Surrogate-model predictions

Compound, Space group, Case, Method, Result
SiC, F-43m, "Bi_Si with a neighbouring V_Si in the +1 charge state, 3C", ML-r2SCAN, migration energy 6.44 eV
HfO2, Pca21, Al substituting for Hf paired with substitutional Ba on the Hf sublattice, ML-predicted HSE06, binding energy (positive if they attract) (Al_Hf(0) + Ba_Hf(0) → Al_Hf–Ba_Hf(0)) 1.67 eV